Approximate values from a learned model for real and hypothetical materials:

Q: What does ML-r2SCAN+rVV10 give for Pnnm RuAs2(010) on Cmcm Ta3N5(023) (remark: this method failed a lab check)?
A: The ideal work of separation is 1.13 J m⁻².